film of rhombohedral NiS(11-20) on tetragonal Sr3Ti2O7(001) by ML-r2SCAN+rVV10 => shortest distance across 2.3 Å
Nb4ZnAlC2 (space group P-6m2) by ML-r²SCAN => hydrostatic bulk modulus 175 GPa
FrGdHgSe3 (space group Cmcm, No. 63) by ML-r2SCAN+rVV10 => density 7.1 g/cm³
BiRu2O6 (space group C2/c) by ML-r²SCAN => wavelength (dip in reflectance) 519 nm
Ba3NpO9Y2 (space group P212121, No. 19) by ML-r2SCAN shifted to the HSE06 gap => estimated onset above band gap 0.78 eV
AuBaInSi2 (space group I4mm, No. 107) by ML-r²SCAN => interband ε2 (0.75 eV) 31
Li2Mo3O12Se (space group P63, No. 173) by ML-r²SCAN => distance to the next conduction band 0.0 eV
AlNaSe2 (space group R-3m, No. 166) by ML-HSE06 => estimated band gap with spin-orbit coupling 2.6 eV
Br4CdSr (space group I41/a, No. 88), temp. 300 K by ML-r2SCAN+rVV10 => tunnelling percent of conductivity 34
Ni5Pd (space group P4/mmm, No. 123) by ML-r²SCAN => states at Fermi level 1.2 per eV per atom
AgAl6Ta (space group P4/mmm, No. 123) by ML-r²SCAN => unscreened plasma energy of free electrons 4.0 eV
AgMg(110) on MoN(10−11) (δ-MoN structure) by ML-r2SCAN+rVV10 (remark: this method failed a lab check) => work of adhesion (at most twice the metal's surface energy) 2.2 J/m²
AuInSc (space group P63mc, No. 186) by ML-r²SCAN => interband ε2 (3 eV) 14
Na3O3SV (space group R3c, No. 161) by ML-r²SCAN => largest shear d 5 pC/N
Nb2ORh (space group Ama2, No. 40) by ML-r²SCAN => reflectance (dip in reflectance) 54 %
C12H16O2 (space group P21/c, No. 14) by ML-r2SCAN+rVV10 => distance to the next conduction band 0.0 eV